USeS (P4/nmm)
functional: ML-r²SCAN
reflectance at the local minimum of the reflection spectrum: 26 %

In3Au2MgY2 (Cm, No. 8)
functional: ML-r²SCAN
reflectance trough wavelength: 509 nm